Ni₃PSb(101) surface (Pnma) by an ML model of the study of adsorption in HSE06+D4 (starting from r2SCAN's structures) => adsorption energy of O by HSE06+D4 0.79 eV